Crystal & Symmetry & Functional & Maximum phonon wavenumber [cm⁻¹] \\
\hline
titanium fluoride (TiF4) & P2/c, #13 & ML-r²SCAN+rVV10 & 826 \\